| formula | space group | functional | Poisson coefficient |
|---|---|---|---|
| magnesium beryllium selenide (MgBeSe2) | I-42d, tetragonal | ML-r²SCAN | 0.294 |
| RbTiBr3 | P-1 | ML-r²SCAN+U+rVV10 | 0.331 |
| LaIr2MoZn | P4/nmm | ML-r²SCAN | 0.380 |
| lanthanum technetium carbide (La12Tc5C15) | P-62m, hexagonal | ML-r²SCAN | 0.304 |
| FeB15H20S2N7 | C2/c | ML-r²SCAN+rVV10 | 0.287 |
| Sr6Sb2CuN | Pna2_1, orthorhombic | ML-r²SCAN | 0.238 |
| Zn16Cr3GeIr2 | R-3m, rhombohedral | ML-r²SCAN | 0.287 |
| yttrium gold aluminum germanide (Y2Au3Al4Ge2) | Cmmm, orthorhombic | ML-r²SCAN | 0.306 |
| MnPd3Ga2 intermetallic | P4/mmm, tetragonal | ML-r²SCAN | 0.379 |
| strontium beryllium bismuth oxide (Sr5BeBi2O) | C2/m, monoclinic | ML-r²SCAN+rVV10 | 0.244 |
| barium silver palladium silicide (Ba2AgPd4Si3) | P-4m2, tetragonal | ML-r²SCAN | 0.373 |
| Sr2IrRhTi2 | P-4m2 | ML-r²SCAN | 0.301 |
| KBiTiO4 | P21/c | ML-r²SCAN+rVV10 | 0.261 |
| YZr6Al3Cu3Ni3 | Amm2, orthorhombic | ML-r²SCAN | 0.319 |
| La2Mn3Ni9P7 | P-6 | ML-r²SCAN | 0.289 |
| Sr2Pd4ScGe3 | P-4m2 | ML-r²SCAN | 0.344 |
| HfSn intermetallic | P-3, trigonal | ML-r²SCAN | 0.333 |
| Mn3In2GaNiRh | P-1 | ML-r²SCAN | 0.308 |
| Zr4SbGaC2 | P-6m2, hexagonal | ML-r²SCAN | 0.261 |
| GaNi4Sn3Pd2Pt6 | P-43m, cubic | ML-r²SCAN | 0.374 |
| Mn5Pd4Ag | P4/mmm | ML-r²SCAN | 0.299 |
| FeAuIn2 intermetallic | P-3m1, trigonal | ML-r²SCAN | 0.349 |
| zinc titanium nitride (Zn3Ti2N5) | Cmc2_1, orthorhombic | ML-r²SCAN | 0.354 |
| thorium aluminum indium nitride (ThAl2InN) | P4/mmm, tetragonal | ML-r²SCAN | 0.280 |
| La4Ir2Cu intermetallic | C2/m, monoclinic | ML-r²SCAN | 0.368 |
| Nd2Sc2TiCu6AgRh6 | P4/mmm, tetragonal | ML-r²SCAN | 0.343 |
| FrRb2SiF7 | P4/mbm, tetragonal | ML-r²SCAN | 0.298 |
| YAgOSe | P2_1, monoclinic | ML-r²SCAN+rVV10 | 0.325 |
| Ta5Sb3As2O20 | P2_1/c, monoclinic | ML-r²SCAN | 0.219 |
| Ho5Ta4S12N | Pmn2_1, orthorhombic | ML-r²SCAN | 0.267 |
| cobalt selenide (Co5Se8) | P-3m1, trigonal | ML-r²SCAN | 0.272 |
| rubidium tin antimonide (Rb8SnSb4) | Fd-3m, cubic | ML-r²SCAN+rVV10 | 0.288 |